Estimates, from a fitted model

# ML-estimated fundamental band gap [eV]; ML-estimated volume per atom [Å³ per atom]; ML-estimated bulk modulus [GPa]
Cu0.675Ga0.62Ge0.1095Zr0.2555S2 (I-42d) = 1.91 19.86 60
Li2.95AlCu0.05P2 = 2.46 16.10 51
Cs5Ti6Cu0.8Ag0.2Se27 = 1.03 28.8 19.8
Cd3Se4 = 1.38 26.5 39.2
Sb1.8Bi0.2376P0.0024S2.96 = 1.48 24.5 30.8
Hg0.99Te0.01S = 1.67 24.4 27.8
Ge0.32TePb0.68 = 0.38 31.5 36.8
CrSnRuO6 (P42nm) = 1.09 10.71 209
Rb2SmGaTe4 = 1.60 37.0 18.4
V0.0816Ti0.9384S2 = 0.60 18.93 46.8
Ge3AsGaS6 = 2.42 23.9 26.8
Mn0.98Cd0.02Te = 1.64 26.5 37.6
Ba3As2H2O9 = 5.03 14.94 56
Ag3Bi0.8Sb0.2S3 = 1.67 22.1 32.0
Cu(BrO3)2 (P21) = 2.78 14.69 22.6
K3Bi0.05Sb0.95 = 1.00 42.3 13.6